Estimates, from a fitted model

# ML-estimated characteristic Debye temperature [K]; ML-estimated volume per atom [Å³]
TaInSe$_{2}$: 170 23.1
CeNiBN: 430 12.41
Ti$_{4}$Pd$_{2}$O: 310 14.12
Fe$_{2.59}$Al$_{0.12}$Ga$_{0.12}$O$_{4}$: 560 10.27
LaAl$_{0.23}$Ni$_{4.77}$: 370 14.44
AlPH$_{12}$N$_{3}$: 350 10.16
BaNiGe$_{3}$: 310 20.3
LaNi$_{2}$Sn$_{0.8}$Ge$_{1.2}$: 280 18.40
InFe$_{6}$Ge$_{6}$: 410 14.06
CdSnPt: 200 20.6
Ca2LaTaO6: 440 13.75
La3Ni4: 190 20.5
VCr$_{6}$As$_{6}$: 380 15.18
Ta2Pd15S15 (space group Pm-3m): 250 16.94
Mg$_{23}$Lu$_{6}$S: 290 24.1
GdIn$_{7}$Ni$_{2}$: 220 21.3
Co$_{6}$Ni$_{6}$C: 430 10.58
tetragonal K$_{3}$CCu$_{2}$ (space group P4mm): 200 28.6
YLuO$_{3}$: 440 13.97
hexagonal Nb$_{0.2}$Mo$_{0.8}$Si$_{2}$ (space group P6/mmm): 720 13.68
PbOsGe: 220 19.28
Mg$_{3}$Ti$_{3}$AgBrN$_{8}$: 470 13.23
BaSCd: 220 29.1
LaCaPO: 340 21.7
PrGa$_{2}$Si$_{2}$: 330 20.6
Te$_{0.98}$Se$_{0.02}$: 150 33.9
Pd2FeReO6: 350 11.27
KCrP$_{2}$O$_{7}$: 480 12.74
EuAsPd: 220 21.8
Nb$_{3}$Sn$_{0.9108}$In$_{0.0092}$: 230 18.46
BaNa$_{6}$SnGe$_{4}$Se$_{14}$: 180 27.7
Zr$_{2}$Ni$_{0.3}$Fe$_{0.7}$: 250 18.88